Machine-learning estimates, not calculations

{"formula": "tetragonal Hf3Si2(100) on top of cubic LaPb3(100)", "xc": "ML-r2SCAN+rVV10", "interface separation energy [J m⁻²]": 2.29}
{"formula": "orthorhombic FeAl3Si2(001) on top of hexagonal NbAu2(11-20)", "xc": "ML-r2SCAN+rVV10", "interface separation energy [J m⁻²]": 3.35}